Machine-learning estimates, not calculations

- P-31m Ta2N(10-10) on P-3m1 SrMg2Bi2(0001): ML-predicted r2SCAN+rVV10 (remark: this method failed a lab check: work of separation) work of separation 1.95 J/m²
- tetragonal Ti$_{2}$N(210)/tetragonal Ba$_{2}$ZnN$_{2}$(001) junction: ML-predicted r2SCAN+rVV10 (remark: this method failed a lab check: work of separation) work of separation 1.62 J/m²
- tetragonal NbP(001)/tetragonal TaMoN(001) junction: ML-predicted r2SCAN+rVV10 work of separation 2.74 J/m²
- hexagonal RhTe(10$\bar{1}$0)/trigonal CaMg$_{2}$Sb$_{2}$(0001) junction: ML-predicted r2SCAN+rVV10 (remark: this method failed a lab check: work of separation) work of separation 0.58 J/m²
- Nb₃Te₄(101̄0)/Cu₂ZnGeS₄(110) junction: ML-predicted r2SCAN+rVV10 (remark: this method failed a lab check: work of separation) work of separation 0.92 J/m²
- rhombohedral PdCoO$_{2}$(01$\bar{1}$5)/rhombohedral Ga$_{2}$O$_{3}$(01$\bar{1}$2) junction: ML-predicted r2SCAN+rVV10 (remark: this method failed a lab check: work of separation) work of separation 1.45 J/m²
- orthorhombic Ir$_{2}$Si(001)/monoclinic Cu$_{2}$SiSe$_{3}$(010) junction: ML-predicted r2SCAN+rVV10 (remark: this method failed a lab check: work of separation) work of separation 2.29 J/m²
- cubic ZrRh$_{3}$(100)/cubic SrF$_{2}$(110) junction: ML-predicted r2SCAN+rVV10 (remark: this method failed a lab check: work of separation) work of separation 1.08 J/m²
- cubic Ti$_{3}$AlN(111)/cubic ZnSe(110) junction: ML-predicted r2SCAN+rVV10 (remark: this method failed a lab check: work of separation) work of separation 1.96 J/m²
- Fm-3m YB12(110) on P63/mmc Nb2GaC(0001): ML-predicted r2SCAN+rVV10 work of separation 5.1 J/m²
- Pm-3m SrHg(111) on I4/mmm Mn2Au(001): ML-predicted r2SCAN+rVV10 work of separation 1.94 J/m²
- trigonal ZrTe$_{2}$(0001)/cubic Na$_{2}$Se(111) junction: ML-predicted r2SCAN+rVV10 (remark: this method failed a lab check: work of separation) work of separation 0.26 J/m²
- cubic MgS(100)/cubic GaSb(110) junction: ML-predicted r2SCAN+rVV10 work of separation 0.24 J/m²
- tetragonal Ir$_{3}$Si(001)/cubic Bi$_{2}$Ir$_{2}$O$_{7}$(100) junction: ML-predicted r2SCAN+rVV10 work of separation 2.3 J/m²
- hexagonal Zr(0001)/cubic TbTe(100) junction: ML-predicted r2SCAN+rVV10 work of separation 1.91 J/m²
- Im-3m Ta(110) on I-42d CuInSe2(110): ML-predicted r2SCAN+rVV10 (remark: this method failed a lab check: work of separation) work of separation 2.69 J/m²